# Neural-network predictions for materials that may not exist

yttrium magnesium sulfide Y₂MgS₃ (space group I4/mmm, tetragonal) / ML-r2SCAN+rVV10 / predicted band gap: 0.00 eV